# Learned estimates of DFT results for materials that may not exist (not calculations)

Calculations on K2GeSe3 (C2, monoclinic) with ML-r2SCAN+rVV10 yield a vibrational free energy at 600 K of -213 meV per atom.
Calculations on Ru4Sr2Ra3Ba3N18 (Pm, monoclinic) with ML-DFT-r2SCAN yield a vibrational free energy at 600 K of -88 meV per atom.